Machine-learning estimates, not calculations

Formula & Case & Theory & Remark & Result \\
\hline
3C-SiC & extra, interstitial chromium atom beside chlorine substituting for carbon & ML-estimated HSE06 & shallow levels aren't counted & thermodynamic charge transition level (+3/+2) from the valence band 1.17 eV \\
monoclinic HfO2 & Be_Hf substitutional defect and Sc at a site normally held by Hf side by side & ML-HSE06 & - & binding energy, neutral complex from neutral partners 1.09 eV \\